Properties predicted by machine learning for materials that may not exist (not simulated directly).

| formula | symmetry | case | theory | remark | result |
|---|---|---|---|---|---|
| YFe₂Ge₂ | I4/mmm | (102) surface | ML-r²SCAN | - | work function 3.8 eV |
| cubic BAs(110)/rhombohedral B₆As(101̄1) interface | - | - | ML-r2SCAN+rVV10 | this method failed a lab check | work of separation per unit area 2.8 J m-2 |
| Ag₂ZnGeS₄ | Fmmm | - | ML-r2SCAN+U and HSE06 | - | electronic dielectric constant 5.9 |
| amorphous (SiO₂)₀.₅₇₃(GeO₂)₀.₃₄₆(Y₂O₃)₀.₀₈₁ | - | - | ML-r2SCAN with HSE06's shift | a learned potential made the glass; this method failed a lab check | predicted Eg (Tauc) 5.7 eV |
| cubic TmAu(111)/hexagonal Mg(0001) interface | - | - | ML-r2SCAN+rVV10 | this method failed a lab check | work of separation per unit area 1.8 J m-2 |
| Mg₂AlGaAgGeSe₈ | P1̄ | - | ML-r2SCAN and r2SCAN+rVV10 | - | static k value 12 |
| Hg₀.₂₅Zn₀.₅₆₂₅Cd₀.₁₈₇₅Se₀.₄₃₇₅Te₀.₅₆₂₅/Cd₀.₁₂₅Mg₀.₈₇₅Se on Hg₀.₆₂₅Cd₀.₃₇₅S(001) | - | - | ML-HSE06+SOC | this method failed a lab check | band offset CBM(Cd₀.₁₂₅Mg₀.₈₇₅Se) − CBM(Hg₀.₂₅Zn₀.₅₆₂₅Cd₀.₁₈₇₅Se₀.₄₃₇₅Te₀.₅₆₂₅) 0.6 eV |
| monoclinic Pt₅Se₄(001)/rhombohedral InF₃(0001) interface | - | - | ML-r2SCAN+rVV10 | this method failed a lab check | work of separation per unit area 0.5 J m-2 |
| Ca₂Cd₂ZrSi₃O₁₂ | I4₁/acd | - | ML-r²SCAN | without LO-TO splitting | highest Γ-point phonon frequency 992 cm^-1 |
| La2Hf2MgZn2Cu2Si4 | I-4m2 | - | ML-r²SCAN | - | intraband plasma frequency 2.7 eV |
| amorphous (ZrO₂)₀.₈₃₂(WO₃)₀.₁₁₆(In₂O₃)₀.₀₅₃ | - | - | ML-r2SCAN+rVV10 | a learned potential made the glass | elastic modulus 121 GPa |
| Y3Cu2Bi2 | Immm | (123) surface | ML-r²SCAN | - | work function 3.7 eV |
| β-Al₁.₂₅In₀.₂₅Ga₀.₅O₃/β-Al₁.₅Ga₀.₅O₃ on β-Ga₂O₃(2̄01) | - | - | an ML model of a dielectric-dependent hybrid+SOC | this method failed a lab check | band offset VBM(β-Al₁.₂₅In₀.₂₅Ga₀.₅O₃) − VBM(β-Al₁.₅Ga₀.₅O₃) 0.3 eV |
| Sr₂BiCu₃O₆ | P4/mmm | Oᵢ defect | ML-r2SCAN with HSE06 band edges | further charges may be stable | (+1/0) defect level above the top of the valence band 0.4 eV |
| Li₆MoO₆ | R3̄m | - | ML-r²SCAN | - | bulk elastic modulus 91 GPa |
| Al₂VMoO₈ | C2/m | at a temperature of 300 K | ML-r²SCAN | - | lattice thermal conductivity κl in the absence of isotopic disorder 18 W m-1 K-1 |
| CaZr(SbO₄)₂ | I4̄m2 | - | ML-r²SCAN | - | ε∞ (r2SCAN) 4.0 |
| Bi₂Mg₄O₉ | P3̄c1 | Li_Mg defect | ML-r2SCAN with HSE06 band edges | further charges may be stable | (0/-1) defect level above the top of the valence band 1.2 eV |
| Zn₃BeSe₄ | P1̄ | - | ML-r2SCAN, quasi-harmonic to first order | - | direction-averaged linear expansion coefficient αL(300 K) computed with the r2SCAN functional 8 ppm/°C |
| gold monosulfide | C2/c | temperature: 300 | ML-r²SCAN | - | isotopically pure average lattice thermal conductivity at 300 K (r2SCAN, BTE) 11 W m-1 K-1 |
| La4Y6Ta3Sb2O5 | P-62m | - | ML-r²SCAN | - | bulk elastic modulus 97 GPa |
| R32 Ga7Te10(01-12) on Fm-3m MgS(100) | - | - | ML-r2SCAN+rVV10 | this method failed a lab check | work of separation per unit area 0.3 J m-2 |
| cubic MgTe₂(100)/tetragonal CdSnAs₂(100) interface, fit 2 | - | - | ML-r2SCAN+rVV10 | this method failed a lab check | work of separation per unit area 0.6 J m-2 |
| La₂Pt | Cmc2₁ | - | ML-r²SCAN | - | formation enthalpy -0.9 eV atom⁻¹ |
| SmSc₁₂Bi₂Se₆ | P1̄ | - | ML-r²SCAN | - | formation enthalpy -1.2 eV atom⁻¹ |
| RuAl(110) on CdF2(110) (fluorite structure) | - | - | ML-r2SCAN+rVV10 | this method failed a lab check | interface separation energy 1.4 J m-2 |
| ordered Cd₀.₅Zn₀.₅Se | Cm | Seᵢ defect, at the chemical potential limit most favorable to the defect | ML-r2SCAN+rVV10 with HSE06 band edges | further charges may be stable | formation energy ΔEf with the Fermi level at the center of the bandgap 1.7 eV |
| Li₃Be₃As₂P | Cmme | (001) surface | ML-r²SCAN | - | γ_surf 0.5 J m-2 |
| Mn₂SbS₂ homobilayer | - | - | ML-r2SCAN+rVV10 | this method failed a lab check | separation energy per unit area 0.46 J m-2 |
| SiSe2 | Fdd2 | F on Se's site | ML-HSE06 | further charges may be stable | (0/-1) defect level above the top of the valence band 2.0 eV |
| amorphous (Ta₂O₅)₀.₇₄(Sc₂O₃)₀.₂₆ | - | - | ML-r2SCAN with HSE06's shift | a learned potential made the glass; this method failed a lab check | predicted Eg (Tauc) 4.8 eV |
| magnesium silicon phosphide | P4̄m2 | (110) surface, from the bulk band edges | ML-r²SCAN | - | valence band maximum below the vacuum level 5.3 eV |